A fitted model's guesses (not calculations)

* CaGaZn (P63/mmc), (11-24) surface: ML-r2SCAN meta-GGA surface energy σ 0.89 J m⁻²